Surrogate-model predictions for real and hypothetical materials:

With ML-r²SCAN, we obtain for amorphous Zn68Al26Ge6 oxide (remark: a learned potential made the glass) a static dielectric constant of 10.9.